Machine-learning estimates, not calculations

With surrogate r2SCAN+rVV10, we obtain for Ti₃AlN(100) on a MgSb₂O₆(100) substrate (remark: this method failed a lab check: work of separation) a work of separation of 4.26 J m-2. With surrogate r2SCAN+rVV10, we obtain for Y₂C(0001) on a Zr₃GeO₈(101) substrate (remark: this method failed a lab check: work of separation) a work of separation of 2.41 J m-2. With surrogate r2SCAN+rVV10, we obtain for Cu₂ZnSiTe₄(001) on a CoO(100) substrate a work of separation of 0.91 J m-2. With surrogate r2SCAN+rVV10, we obtain for PaN(111) on a TiSi₂(001) [Cmcm] substrate a work of separation of 3.17 J m-2. With surrogate r2SCAN+rVV10, we obtain for TiH₂(112) on a Mg(0001) substrate a work of separation of 1.47 J m-2. With surrogate r2SCAN+rVV10, we obtain for GdSb(100) on a Ru(101̄0) substrate a work of separation of 3.18 J m-2. With surrogate r2SCAN+rVV10, we obtain for P63/mcm Hf5Al3N(10-10) on Pnnm NiSb2(110) a work of separation of 2.87 J m-2. With surrogate r2SCAN+rVV10, we obtain for Bi(0001) in contact with ThO₂(110) (fluorite type) (remark: this method failed a lab check: a work of adhesion's change between two substrates) a work of separation of 0.52 J m-2. With surrogate r2SCAN+rVV10, we obtain for YCu₅(0001) on a ScNi₂(111) substrate a work of separation of 4.23 J m-2. Calculations on Ti₅Si₃(0001) on a Th₃N₄(0001) substrate with surrogate r2SCAN+rVV10 (remark: this method failed a lab check: work of separation) yield a work of separation of 2.15 J m-2. Calculations on AlN(112̄0) on a Rb₂S(110) substrate with surrogate r2SCAN+rVV10 yield a work of separation of 0.71 J m-2. With surrogate r2SCAN+rVV10, we obtain for TiSb₂(112) on a LaMg₃(111) substrate a work of separation of 2.37 J m-2.